These calculated values have been blurred a little, so none is exact

Calculations on a carbon divacancy (VC–VC) in 3C-silicon carbide with approximate HSE06 yield a transition level above valence band (+2/+1) of 1.68 eV. With approximate HSE06, we obtain for the As-Fe pair (AsN–FeGa) in hexagonal gallium nitride a binding energy (positive if they attract) (Fermi level at mid-gap) of -0.05 eV. With approximate HSE06, we obtain for the Mg-vacancy pair (MgHf–VO) in o-hafnium oxide (space group Pca21, #29) a transition level above valence band (-1/-2) of 4.55 eV. With approximate r²SCAN, we obtain for vacancy-assisted diffusion of substitutional Ga on Al sites in θ-alumina (-3 charge state) a migration barrier (along [0 1 0]) of 2.1 eV. With approximate HSE06, we obtain for the N-H pair (N_O–H_i) in alpha-quartz silica a binding energy (positive if they attract) (N_O(-1) + H_i(+1) → N_O–H_i(0)) of 3.59 eV.